| compound | space group | system | method | result |
|---|---|---|---|---|
| GaMoLi$_{3}$Ge$_{7}$ | Pmm2, #25 | (010) slab | ML-BEEF-vdW, on RPBE's structures | adsorption energy of N by BEEF-vdW 0.43 eV |
| Ti5Ge4 | Pnma | (010) surface | ML-RPBE | adsorption energy of C by RPBE 1.78 eV |
| Au$_{5}$ZnSr | I-4m2, #119 | (110) slab | an ML model of the study of adsorption in HSE06+D4 (starting from r²SCAN's structures) | adsorption energy of CO by HSE06+D4 -0.68 eV |
| SnTiRh$_{2}$ | Pmma, #51 | (100) slab | ML-r²SCAN | adsorption energy of H by r2SCAN -0.59 eV |
| ZrTiN2 | Pmmn | (001) surface | ML-r²SCAN | adsorption energy of H by r2SCAN -0.13 eV |
| InZnMgCa | F-43m, #216 | (110) slab | an ML model of the study of adsorption in HSE06+D4 (starting from r²SCAN's structures) | adsorption energy of H by HSE06+D4 -0.44 eV |
| NbTa$_{2}$O | Fm-3m, #225 | (110) slab | ML-r²SCAN | adsorption energy of N by r2SCAN -2.89 eV |
| MgAl12O19 | P63/mmc | (10-10) surface | an ML model of the study of adsorption in HSE06+D4 (starting from r²SCAN's structures) | adsorption energy of F by HSE06+D4 -0.15 eV |
| Hf$_{2}$B$_{2}$N | P-3, #147 | (0001) slab | ML-RPBE | adsorption energy of H by RPBE -1.03 eV |
| Mo$_{2}$BeIr$_{5}$Sr$_{2}$ | P4/mbm, #127 | (100) slab | ML-r²SCAN | adsorption energy of OH by r2SCAN -1.71 eV |
| CaBiNiZn3 | C2 | (001) surface | ML-RPBE | adsorption energy of H by RPBE -0.13 eV |
| UCdO$_{4}$ | Pbcm, #57 | (100) slab | ML-r²SCAN | adsorption energy of Cl by r2SCAN 0.60 eV |
| Ir$_{2}$Fe | Immm, #71 | (031) slab | an ML model of the study of adsorption in HSE06+D4 (starting from r²SCAN's structures) | adsorption energy of HCOO by HSE06+D4 -1.66 eV |
| CoGa2As3 | Pmn21 | (105) surface | ML-RPBE | adsorption energy of OOH by RPBE 3.53 eV |
| Ca$_{2}$GeO$_{4}$ | Fd-3m, #227 | (100) slab | an ML model of the study of adsorption in HSE06 (starting from r²SCAN's structures) | adsorption energy of CO by HSE06 -0.40 eV |
| Al$_{3}$Sr | Pm-3m, #221 | (100) slab | ML-r²SCAN | adsorption energy of S by r2SCAN -2.55 eV |
| Ir$_{2}$RhNb | P4/mmm, #123 | (100) slab | ML-RPBE | adsorption energy of H by RPBE -0.63 eV |
| SnCu$_{4}$Ta$_{2}$Y$_{2}$O$_{16}$ | P2$_{1}$/c, #14 | (10-1) slab | ML-RPBE | adsorption energy of H by RPBE -2.36 eV |
| SnCdZnBaP | R3m, #160 | (0001) slab | an ML model of the study of adsorption in HSE06 (starting from r²SCAN's structures) | adsorption energy of CO by HSE06 -0.36 eV |
| Rh$_{4}$Ni$_{5}$ | I4/mmm, #139 | (102) slab | ML-RPBE | adsorption energy of N by RPBE -0.18 eV |
| CuFe | P4/mmm, #123 | (101) slab | an ML model of the study of adsorption in HSE06 (starting from r²SCAN's structures) | adsorption energy of O by HSE06 -0.29 eV |
| ThNAl2 (041) | Cmcm, No. 63 | - | an ML model of the study of adsorption in HSE06 (starting from r²SCAN's structures) | adsorption energy of COOH by HSE06 -1.95 eV |
| Ni$_{8}$Ge | I4/mmm, #139 | (001) slab | ML-RPBE | adsorption energy of O by RPBE 0.22 eV |
| Rh$_{5}$Mn$_{3}$ | Cmmm, #65 | (110) slab | ML-r²SCAN | adsorption energy of H by r2SCAN -0.64 eV |
| CrYP | P4/nmm, #129 | (001) slab | ML-r²SCAN | adsorption energy of NH3 by r2SCAN -0.87 eV |
| BeCd2ZnSe4 | P-4m2 | (001) surface | ML-r²SCAN | adsorption energy of O by r2SCAN 1.78 eV |
| CrNaRbO$_{4}$ | P31c, #159 | (11-20) slab | ML-r²SCAN | adsorption energy of N by r2SCAN 2.60 eV |
| Y5Li2Bi | I4/mcm | (001) surface | ML-RPBE | adsorption energy of OH by RPBE -2.39 eV |
| Pd$_{6}$Mg$_{2}$B | F-43m, #216 | (110) slab | ML-r²SCAN | adsorption energy of CH3 by r2SCAN 0.43 eV |
| Sr4As2Te | I-42d | (100) surface | an ML model of the study of adsorption in HSE06 (starting from r²SCAN's structures) | adsorption energy of OH by HSE06 -0.42 eV |
| Y$_{6}$ScN$_{8}$ | Fm-3m, #225 | (100) slab | an ML model of the study of adsorption in HSE06 (starting from r²SCAN's structures) | adsorption energy of H by HSE06 -2.08 eV |
| NiTc$_{3}$As$_{3}$ | Pnma, #62 | (410) slab | ML-RPBE | adsorption energy of H by RPBE -0.57 eV |